Approximate values from a learned model for possibly hypothetical materials (not first-principles results):

1. tetragonal Mn2Pd (I4/mmm, no. 139): ML-r²SCAN direction-averaged coefficient of linear thermal expansion (CLTE) at 300 K 14.0 ppm/°C
2. a-Sc0.8Dy0.2S1.09N0.27/GaN gate stack: ML-r²SCAN with hybrid band edges (remark: a learned potential made the glass; this method failed a lab check; 4f levels left out) CBO (Sc0.8Dy0.2S1.09N0.27 relative to GaN) 0.83 eV
3. SrGeO3/KTa0.5Sb0.5O3 interface on LaGaO3(001): an ML model of a dielectric-dependent hybrid + SOC (remark: this method failed a lab check) VBO (SrGeO3 relative to KTa0.5Sb0.5O3) 0.74 eV
4. monoclinic Ge12H14N6Se (Cc, no. 9): ML-r²SCAN+rVV10 estimated bandgap energy 2.22 eV
5. amorphous 38.9P2O5·61.1SnO2: ML-r²SCAN+rVV10 (remark: a learned potential made the glass) modulus of elasticity in tension 68 GPa
6. a-Ga8Ge26Si6Se60: ML-r²SCAN+D3 (remark: a learned potential made the glass) energy of formation -0.29 eV atom⁻¹
7. 1L ZrS3 on a CoSi2(111) electrode: ML-r²SCAN+rVV10 with HSE06 band edges (remark: this method failed a lab check) n-SBH 0.39 eV
8. W(110) on ZnAl2O4(001) (spinel type): ML-r²SCAN+rVV10 (remark: this method failed a lab check) interfacial work of separation 1.24 J m⁻²